Throughout this document, values are a machine-learned model's estimates of what the named functional would produce, not calculations or measurements. Some random noise has been added.

For Cu(111) on Ti-ended TiB2(0001) (aluminium diboride structure) with B at 2.8 atoms per nm² where the two meet (remark: not checked against measurements), ML-r2SCAN gives the relaxed film-substrate work of separation as 4.0 J/m².
Estimated complex binding energy (sum of the two neutral formation energies minus that of the neutral pair) for the nearest-neighbour configuration of Li at an interstitial site and a substitutional Ba atom in Si (ML-HSE06): 1.8 eV.
Within ML-HSE06, the binding energy for substitutional N on the Ge site directly beside Mn at an interstitial site in Ge (Fd-3m) (remark: all defects neutral) comes to about 2.9 eV.
The entry for one Ba atom in place of a host Ge atom and one C atom in an interstitial position in adjacent positions in the Ge (Fd-3m) lattice records the ML-HSE06 complex binding energy (sum of the two neutral formation energies minus that of the neutral pair) as 1.5 eV.
The relaxed work of separation obtained with ML-r2SCAN for the Cr(110)-on-PbWO4(101) (scheelite structure) interface carrying 1.0e15 atoms/cm² of O (remark: not checked against measurements) is about 0.0 J/m2.
Property: complex binding energy (sum of the two neutral formation energies minus that of the neutral pair); system: the nearest-neighbour pair of Pd on a host lattice site and vanadium occupying one Ge site in Ge; ML-HSE06 value: 1.50 eV.
For Sb(0001) bonded to GaN(11-20) (wurtzite structure) with 6.1 atoms of H per square nanometre in between (remark: this method failed its lab check), the relaxed separation work expected from ML-r2SCAN+rVV10 is about 0.5 J/m².
For the interface segregation energy (lowest-energy interface site minus semiconductor bulk site) for Be at a site normally held by Si at the NbGe2 (CrSi2 type)/Si(110) interface (remark: an idealized interface), the ML-r2SCAN value is about -1.5 eV.
Based on ML-r2SCAN, the best-site segregation energy (interface minus semiconductor interior) for Al on a host lattice site at the plane of contact between CoSi2 and SiGe(001) (remark: an idealized interface) is estimated at -0.6 eV.
The short answer is that the ML-r2SCAN interfacial segregation energy for Ti on Si(110) with an interstitial Na atom at the interface (remark: an idealized interface) is -2.6 eV.
According to ML-HSE06, the binding energy for Si (Fd-3m) with the Mo_i defect sitting right next to substitutional Br (remark: all defects neutral) equals about 1.78 eV.
